Surrogate-model predictions

Formula & Functional & Remark & W_sep [J m⁻²] \\
\hline
Fm-3m TiC(100) on Pbcn FeAl3Si2(001) & ML-estimated r²SCAN+rVV10 & - & 3.08 \\
film of orthorhombic TiB(101) on trigonal Ni₂In₃(0001) & ML-estimated r²SCAN+rVV10 & - & 3.13 \\
film of cubic BaNbO₃(111) on GaSe(0001) [P6̄m2] & ML-estimated r²SCAN+rVV10 & this method failed a lab check: work of separation & 0.89 \\
film of cubic Ac(100) on tetragonal Sr₂TiO₄(110) & ML-estimated r²SCAN+rVV10 & this method failed a lab check: work of separation & 1.24 \\
Pmmn Cu3Sn(100) on R-3 CrBr3(0001) & ML-estimated r²SCAN+rVV10 & this method failed a lab check: work of separation & 0.28 \\
film of monoclinic Nb₂Se₃(101̄) on cubic PrMg(100) & ML-estimated r²SCAN+rVV10 & - & 1.79 \\
film of 4H SiC(0001)A on rhombohedral AgScO₂(0001) & ML-estimated r²SCAN+rVV10 & - & 1.99 \\
film of monoclinic HfTe₃(001) on cubic Cr(100) & ML-estimated r²SCAN+rVV10 & - & 1.44 \\